Estimates from a network trained on simulations for possibly hypothetical materials (not calculations):

Calculations on Sr3Al3Ga3Fe2Ru [I4mm, #107] with ML-r²SCAN yield a cohesive energy per atom of 3.6 eV atom⁻¹.